- Rh2IrTe3 (P63/mmc), (20-21) surface: ML-r2SCAN+rVV10 vacuum work function 4.72 eV
- Sb(0001) on Zr-ended Zr2SnC(0001) (211 MAX structure): ML-r2SCAN+rVV10 (remark: this method failed a lab check) work of interfacial separation per unit area 2.11 J m-2
- FeCuGaAl (F-43m): ML-DFT-r2SCAN formation energy per atom -0.10 eV/atom
- BaCNTeCl(H₂O) in bilayer form: ML-r2SCAN+rVV10 (remark: this method failed a lab check) separation work 0.474 J m-2
- Al1 Hf1 Ir2 La1 (I4̄m2): ML-DFT-r2SCAN Drude plasma frequency 3.73 eV
- non-crystalline Ta₂O₅-BaO-Ga₂O₃-GeO₂ (molar ratio 27.5:45.1:13.4:14.1): ML-r2SCAN+rVV10 (remark: a learned potential made the glass) Young's modulus of elasticity 64 GPa
- ordered Hg₀.₅Mg₀.₅Te₀.₅S₀.₅ (R3m): ML-HSE06 with spin-orbit coupling predicted band gap 0.55 eV
- BiS2 (P21): ML-r2SCAN and r2SCAN+rVV10 high-frequency relative permittivity 12.1
- Cs2 O12 V1 W3(0001) surface (R3̄m), from the bulk band edges: ML-r2SCAN+U ionisation energy 3.97 eV
- PdYS (P213): ML-DFT-PBEsol bulk modulus B 101 GPa
- Ta2WO3 (P4/mmm): ML-DFT-r2SCAN predicted band gap 0.00 eV
- BiAlO3/Na0.5Ag0.5SbO3 on KTaO3(001): an ML model of a dielectric-dependent hybrid+SOC (remark: this method failed a lab check) hole barrier from BiAlO₃ into Na₀.₅Ag₀.₅SbO₃ -0.10 eV
- Ba2Pt2Cu (Immm), neutral Ba vacancy, Ba-rich: ML-DFT-r2SCAN E_f 1.89 eV
- ZrSn2O6 (Pmma), (100) surface: ML-DFT-r2SCAN ionisation energy 7.63 eV
- Au(001) coating on rutile-type GeO₂(110): ML-r2SCAN+rVV10 (remark: this method failed a lab check) work of interfacial separation per unit area 0.89 J m-2
- B1 Bi3 Ge5 O18 Te1(100) surface (P1): ML-DFT-r2SCAN E_surf 0.67 J m-2
- ordered Ba₀.₅Sr₀.₂₅Ca₀.₂₅S (P2/m): ML-r2SCAN+rVV10 CBM effective mass 0.45 m_0
- Mo2 O9 Sr1 Te1(100) surface (P2₁), from the bulk band edges: ML-DFT-HSE06 ionisation energy 8.88 eV
- Ti₅Te₄ contact to β-Ga₂O₃(100): ML-DFT-r2SCAN areal energy density of the interface -2.58 J m-2
- Cs2 Hg1 S1 Se3 Si1 (P1): ML-DFT-r2SCAN formation energy per atom -0.99 eV/atom
- non-crystalline HfO₂-Ta₂O₅-La₂O₃ (molar ratio 54:24.1:21.9): ML-DFT-r2SCAN (remark: a learned potential made the glass) static dielectric constant ε0 20.6
- C1 Ge1 N4 Zn2 (P2₁): ML-r2SCAN+rVV10 bulk modulus B 143 GPa
- interface of GaAsSb (50% Sb) with Zn₀.₀₆₂₅Cd₀.₉₃₇₅S₀.₆₂₅Se₀.₃₇₅, pseudomorphic on GaAs(001): ML-HSE06+SOC (remark: this method failed a lab check) hole barrier from GaAs₀.₅Sb₀.₅ into Zn₀.₀₆₂₅Cd₀.₉₃₇₅S₀.₆₂₅Se₀.₃₇₅ 1.60 eV
- interface of AlGaAs (81.25% Al) with GaAs, pseudomorphic on Ge(110): ML-HSE06+SOC (remark: this method failed a lab check) electron barrier from Al₀.₈₁₂₅Ga₀.₁₈₇₅As into GaAs -0.18 eV